trigonal HfS2(0001) covered by tetragonal SnF4(001) was studied in ML-r²SCAN+rVV10 with HSE06 band edges, where its band offset VBM(film) − VBM(substrate) equals -5.19 eV.

C2/c Ta2O5(110) on I-42d SiO2(101) was studied in ML-r²SCAN+rVV10 with HSE06 band edges, where its band offset VBM(film) − VBM(substrate) equals 0.87 eV.

Within ML-r²SCAN+rVV10 with HSE06 band edges, β-SiB3(110) covered by orthorhombic AlInN2(010) [wurtzite (10-10)] is found to have a band offset VBM(film) − VBM(substrate) of -1.07 eV.

Within ML-r²SCAN+rVV10 with HSE06 band edges, cubic SrTiO3(100) covered by rhombohedral AlF3(01-12) is found to have a band offset VBM(film) − VBM(substrate) of -4.67 eV.